Gd3 La5 O12 (space group P1) was studied in ML-r2SCAN and HSE06, where its intensity of the strongest IR band equals 2295 km/mol.